* BaP10 in Cmc21, orthorhombic, point defect Ge_P: ML-r2SCAN with HSE06 band edges (remark: further charges may be stable) transition level above valence band (+1/0) 0.57 eV
* La2Ta in Cmcm: ML-r²SCAN shear modulus 18.6 GPa
* C20H14IAsO2 in P-1, triclinic: ML-r2SCAN+rVV10 hole mass 9.1 m_e
* Zr5SnAgPb in Fmmm, orthorhombic, neutral point defect v_Pb, lead chemical potential at its upper limit: ML-GGA-PBEsol formation energy 3.14 eV